Calculated results with some random noise added

According to approximate HSE06, one F atom in place of a host O atom and N at a site normally held by O side by side in quartz-type GeO2 (remark: F_O–N_O(0) has rearranged away from the named sites) has a charge-neutral pair binding energy of 4.29 eV.
At the approximate HSE06 level, an interstitial H atom directly beside a single Ta atom replacing Hf in Hf0.5Zr0.5O2 in hafnia's polar orthorhombic form, with Hf and Zr in alternate (001) planes (remark: some electrons of Ta_Hf–H_i(-3) may be the host's own) shows a binding energy of the complex formed via Ta_Hf(-2) + H_i(-1) → Ta_Hf–H_i(-3) of 0.72 eV.
At the approximate HSE06 level, a nearest-neighbor pair of Li at a Ga site and As in place of one N atom in α-GaN (remark: As_N–Li_Ga can rearrange into a lower defect) shows a (0/-1) level measured from the valence band maximum of 1.61 eV.
At the approximate HSE06 level, substitutional N on the O site with the Li-on-Mg substitution as its nearest neighbour in rock-salt MgO shows a complex binding energy for total charge -1 of 0.15 eV.
At the approximate HSE06 level, Al on Si's site next to N on O's site in α-quartz SiO2 (remark: the host may rearrange around Al_Si–N_O(+2)) shows a +2/+1 charge-state transition energy above the VBM of 0.83 eV.
At the approximate HSE06 level, a nearest-neighbor pair of strontium on the hafnium site and fluorine replacing an oxygen atom in polar orthorhombic HfO2 [Pca21] shows a binding energy (positive if they attract) (between neutral defects) of 5.11 eV.
According to approximate HSE06, N on O's site next to a vacancy of O in HfSiO4 [I41/amd] has a transition level above valence band (+3/+2) of 0.9 eV.
At the approximate HSE06 level, a missing gallium atom beside substitutional zinc on the gallium sublattice in crystalline InGaZnO4, with Ga and Zn ordered in rows (remark: Zn_Ga–v_Ga(-4) may not be converged; v_Ga can rearrange into a lower defect) shows a binding energy (positive if they attract) (Fermi level at the conduction band's bottom) of -1.08 eV.
At the approximate r2SCAN level, W_Co + V_Co complex in hcp Co shows a rate-limiting migration barrier (in all three dimensions) of 0.61 eV.
According to approximate HSE06, a H_i interstitial in 2H-MoS2 [P63/mmc] has a transition level above valence band (+1/0) of 0.37 eV.
According to approximate HSE06, B on Si's site next to C on Si's site in β-Si3N4 [P63/m] (remark: some electrons of B_Si–C_Si(-4) may be the host's own; B_Si–C_Si(-4) may not be converged) has a binding energy for B_Si(-1) + C_Si(-3) → B_Si–C_Si(-4) of -0.58 eV.
At the approximate HSE06 level, Ti vacancy in tetragonal SrTiO3 (remark: sensitive to the host's soft mode; the perfect host can distort, which the reference lacks; the host may rearrange around v_Ti(0); v_Ti can rearrange into a lower defect) shows a transition level for 0/-4 relative to the VBM of 1.7 eV.
According to approximate HSE06, the N-on-O substitution in the first coordination shell of substitutional Ga on the In site in bixbyite In2O3 has a stabilization energy of the pair in Ga_In(0) + N_O(+1) → Ga_In–N_O(+1) of 0.24 eV.
At the approximate HSE06 level, the Cu_Ga substitutional defect and S at a site normally held by As side by side in zinc-blende GaAs [F-43m] shows a binding energy (positive if they attract) (between neutral defects) of 2.1 eV.
According to approximate HSE06, Ga on Zr's site next to Hf on Zr's site in monoclinic ZrO2 (remark: the host may rearrange around Ga_Zr–Hf_Zr(+1)) has a transition level above valence band (+1/0) of 0.3 eV.
At the approximate HSE06 level, Al on Sc's site next to Al on Sc's site in cubic Sc2O3 [Ia-3] shows a binding energy for all-neutral constituents of -0.26 eV.
At the approximate HSE06 level, a nearest-neighbor pair of a missing Si atom and As at a Si site in 4H-SiC [P63mc] (remark: As_Si–v_Si can rearrange into a lower defect; v_Si(-4) may not be converged; v_Si can rearrange into a lower defect) shows a fixed-charge binding energy (q = -3) of 2.09 eV.
At the approximate HSE06 level, the nearest-neighbour configuration of the V_N defect and an extra H atom between lattice sites in h-BN [P63/mmc] shows a binding energy at E_F = the conduction band's bottom of 0.66 eV.
At the approximate HSE06 level, a Sb atom occupying a Sn site paired with Ta at a Sn site in rutile SnO2 (remark: at or just beyond a band edge in HSE06) shows a location of ε(+2/0) above the valence band edge of 2.96 eV.
According to approximate HSE06, Al at a site normally held by Zn and the Al-on-Zn substitution on neighbouring sites in zinc-blende ZnS [F-43m] has a transition level above valence band (+2/0) of 3.38 eV.
At the approximate HSE06 level, the S_N-Si_Al pair in 2H-AlN shows a (+1/0) level measured from the valence band maximum of 4.35 eV.
According to approximate HSE06, Cl at a site normally held by Te immediately neighbouring Na occupying one Cd site in zinc-blende CdTe [F-43m] has a binding energy of the pair in charge state 0 of 0.63 eV.
At the approximate HSE06 hybrid DFT level, vanadium hopping between interstitial positions in diamond-cubic C (q=+1) shows a migration barrier (in all three dimensions) of 2.95 eV.
At the approximate HSE06 level, lanthanum replacing a calcium atom next to a fluorine vacancy in α-CaF2 (remark: La_Ca–v_F(+2) is lower with its parts further apart) shows a fixed-charge binding energy (q = +2) of -0.68 eV.
According to approximate HSE06, a complex of Be substituting for In and Sn on the In site in zinc-blende InP has a binding energy (positive if they attract) (Fermi level at mid-gap) of 0.19 eV.
According to approximate r2SCAN, the 0 state of C(i) in GaP [F-43m] (zinc-blende) has a hopping barrier for long-range diffusion (in all three dimensions) of 0.89 eV.